Q: What does ML-r²SCAN+rVV10 with HSE06 band edges give for the Rh(001)/LaAlO3(10−14) interface?
A: The n-type SBH is 2.0 eV.

Task: estimate the ML-r²SCAN+rVV10 with HSE06 band edges result for the CuZn(110)/SrHfO3(001) interface.
Answer: n-type SBH 2.2 eV